Formula	Functional	Remark	Result
Al₀.₆₂₅In₀.₃₇₅Sb–Al₀.₃₇₅In₀.₆₂₅As heterointerface on InAs(001)	ML-HSE06 with spin–orbit coupling	this method failed a lab check	conduction band offset (In₀.₆₂₅Al₀.₃₇₅As relative to In₀.₃₇₅Al₀.₆₂₅Sb) -0.89 eV
a-Bi₀.₈₁Al₀.₁₉O₁.₅	ML-r²SCAN+rVV10	a learned potential made the glass	Young's modulus E 48.3 GPa